Estimates for ideal, clean interfaces

Ti₂InN(0001)/6H SiC(0001)B by ML-r2SCAN+rVV10 (remark: this method failed a lab check: work of separation) => work of separation per unit area 6.37 J/m²
V₃B₄(112)/TiSi₂(001) (Fddd) by ML-r2SCAN+rVV10 => work of separation per unit area 3.89 J/m²
Ti₄O₅(101)/RuO₂(110) by ML-r2SCAN+rVV10 => work of separation per unit area 5.01 J/m²
Mo₂C(010)/Te(101̄0) by ML-r2SCAN+rVV10 (remark: this method failed a lab check: work of separation) => work of separation per unit area 2.32 J/m²
Nb₃Se₄(101̄0)/Ba₂HfS₄(001) by ML-r2SCAN+rVV10 (remark: this method failed a lab check: work of separation) => work of separation per unit area 0.89 J/m²
In(001)/TeO₂(101) by ML-r2SCAN+rVV10 (remark: this method failed a lab check: work of separation) => work of separation per unit area 0.66 J/m²
FeB-structured ZrSi(210) with an Au(111) overlayer by ML-r2SCAN+rVV10 (remark: this method has passed no lab check, and failed one on pairs that react) => interface separation energy 2.52 J/m²
NdScO₃(001)/tetragonal BaTiO₃(110) by ML-r2SCAN+rVV10 => work of separation per unit area 2.92 J/m²
AgScO₂(011̄2)/NaTlO₂(101̄4) by ML-r2SCAN+rVV10 => work of separation per unit area 1.39 J/m²
In(101) on PtCoO2(11−20) (delafossite structure) by ML-r2SCAN+rVV10 (remark: this method has passed no lab check, and failed one on pairs that react) => interface separation energy 2.06 J/m²
Zr₅Si₃(101̄0)/SrF₂(110) by ML-r2SCAN+rVV10 (remark: this method failed a lab check: work of separation) => work of separation per unit area 1.14 J/m²
YbHg(100)/Ag(111) by ML-r2SCAN+rVV10 => work of separation per unit area 2.22 J/m²